Estimates for ideal, clean interfaces

Q: What does ML-estimated r2SCAN+rVV10 give for cubic antiperovskite Na3OCl(100) on top of monoclinic TaON(11-1)?
A: The W_sep is 1.6 J/m2.

Task: estimate the ML-estimated r2SCAN+rVV10 result for Pm-3m Pd3Sn(111) on I41/amd SrCu2O2(100) (remark: this method failed a lab check: work of separation).
Answer: W_sep 1.42 J/m2

Task: estimate the ML-estimated r2SCAN+rVV10 result for FeB-type TiB(001) on top of tetragonal Ba2ZrO4(001) (remark: this method failed a lab check: work of separation).
Answer: W_sep 1.59 J/m2

Task: estimate the ML-estimated r2SCAN+rVV10 result for cubic ZrC(100) on top of TiSi2(111) (Fddd).
Answer: W_sep 2.42 J/m2

Q: What does ML-estimated r2SCAN+rVV10 give for orthorhombic Fe3Al2Si4(001) on top of orthorhombic ZnSb(010) (remark: this method failed a lab check: work of separation)?
A: The W_sep is 1.85 J/m2.

Q: What does ML-estimated r2SCAN+rVV10 give for C11b TaNi2(110) on top of orthorhombic Y3Ge4(001)?
A: The W_sep is 2.9 J/m2.

Task: estimate the ML-estimated r2SCAN+rVV10 result for Fm-3m CoSi2(111) on Ccce AuSn4(001).
Answer: W_sep 1.67 J/m2

Task: estimate the ML-estimated r2SCAN+rVV10 result for Ni(001) on LaScO3(100) (orthorhombic perovskite structure) (remark: this method failed a lab check: a work of adhesion's change between two substrates).
Answer: W_sep 1.79 J/m2

Task: estimate the ML-estimated r2SCAN+rVV10 result for R-3 MgTiO3(0001) on R-3 BaSnF6(11-20).
Answer: W_sep 0.58 J/m2

Q: What does ML-estimated r2SCAN+rVV10 give for Pmmn Cu3Ge(001) on P63/mmc TiSe(10-10)?
A: The W_sep is 1.13 J/m2.

Q: What does ML-estimated r2SCAN+rVV10 give for tetragonal VNi3(112) on top of orthorhombic Cu3Ge(001)?
A: The W_sep is 3.78 J/m2.

Task: estimate the ML-estimated r2SCAN+rVV10 result for P63/mmc Ti3SiC2(0001) on P4/nmm SrTiN2(001) (remark: this method failed a lab check: work of separation).
Answer: W_sep 1 J/m2